YCd2Zn2 (P4/mbm, tetragonal); ML-DFT-r2SCAN; reflectivity for light of wavelength 550 nm 56.5 %
Ca4SiAs (P4/mmm); ML-r2SCAN+rVV10; reflectivity for light of wavelength 550 nm 29.3 %
Co6CuH2Pt2W3 (Cm, monoclinic); ML-DFT-r2SCAN; reflectivity for light of wavelength 550 nm 59.0 %
La2Nb17 (R-3m); ML-DFT-r2SCAN; reflectivity for light of wavelength 550 nm 61.1 %
SrMg2GaAg4Pd2 (P4/nmm, tetragonal); ML-DFT-r2SCAN; reflectivity for light of wavelength 550 nm 74.0 %
Y4ZrAg5 (P4/mmm, tetragonal); ML-DFT-r2SCAN; reflectivity for light of wavelength 550 nm 41.4 %
LiNd4Ge4 (Pnma); ML-DFT-r2SCAN; reflectivity for light of wavelength 550 nm 45.8 %
La3Cu7Ga4 (C2/m, monoclinic); ML-DFT-r2SCAN; reflectivity for light of wavelength 550 nm 57.7 %
Sc2Cr4Ga3C3 (C2/c, monoclinic); ML-DFT-r2SCAN; reflectivity for light of wavelength 550 nm 50.0 %
Ca6Ni2SnPt9Rh3 (Cmmm, orthorhombic); ML-DFT-r2SCAN; reflectivity for light of wavelength 550 nm 58.7 %
ScNi2GeSi2 (P-3m1); ML-DFT-r2SCAN; reflectivity for light of wavelength 550 nm 50.0 %
Cr2RuIr5 (Amm2, orthorhombic); ML-DFT-r2SCAN; reflectivity for light of wavelength 550 nm 63.2 %
LaMg2Si2 (P4/nmm, tetragonal); ML-DFT-r2SCAN; reflectivity for light of wavelength 550 nm 50.8 %
La2B (P-31m, trigonal); ML-DFT-r2SCAN; reflectivity for light of wavelength 550 nm 59.4 %
Ca12Fe4BiSb3 (Pmm2); ML-r2SCAN+rVV10; reflectivity for light of wavelength 550 nm 39.0 %
KCu4Ba2 (R-3m, rhombohedral); ML-DFT-r2SCAN; reflectivity for light of wavelength 550 nm 47.3 %
Hf2CoAg (P4/mmm, tetragonal); ML-DFT-r2SCAN; reflectivity for light of wavelength 550 nm 43.8 %
Ba2Sc2Mg15 (R-3m); ML-DFT-r2SCAN; reflectivity for light of wavelength 550 nm 69.8 %
Y2Ni4SeAs3 (P-4m2); ML-DFT-r2SCAN; reflectivity for light of wavelength 550 nm 47.5 %
Nb12Al2Co3Mo11Rh2 (Immm, orthorhombic); ML-DFT-r2SCAN; reflectivity for light of wavelength 550 nm 61.0 %
YZr2Pd8 (C2/m, monoclinic); ML-DFT-r2SCAN; reflectivity for light of wavelength 550 nm 49.0 %
Sc6Cu3PdRh2 (C2, monoclinic); ML-DFT-r2SCAN; reflectivity for light of wavelength 550 nm 39.7 %
Pd3Ba2Au3 (Immm, orthorhombic); ML-DFT-r2SCAN; reflectivity for light of wavelength 550 nm 45.3 %
Sr2ScZrO6 (R-3); ML-DFT-r2SCAN; reflectivity for light of wavelength 550 nm 5.0 %
La6Ta5As3Ru6Pt19 (C2/m, monoclinic); ML-DFT-r2SCAN; reflectivity for light of wavelength 550 nm 53.3 %
Sr3Ag4Sn4 (I-4m2, tetragonal); ML-DFT-r2SCAN; reflectivity for light of wavelength 550 nm 41.5 %
Mg4Ga2Bi3Sb3 (P-1); ML-r2SCAN+rVV10; reflectivity for light of wavelength 550 nm 52.3 %
V2GaSn (P-1, triclinic); ML-DFT-r2SCAN; reflectivity for light of wavelength 550 nm 51.7 %
La2Pt4CuZn3 (P-4m2); ML-DFT-r2SCAN; reflectivity for light of wavelength 550 nm 50.8 %
Ca3Mg3Zn8 (Immm, orthorhombic); ML-DFT-r2SCAN; reflectivity for light of wavelength 550 nm 73.1 %
Sc6AuAs2 (P-62m, hexagonal); ML-DFT-r2SCAN; reflectivity for light of wavelength 550 nm 42.1 %
PdO (P42/mmc, tetragonal); ML-DFT-r2SCAN; reflectivity for light of wavelength 550 nm 37.8 %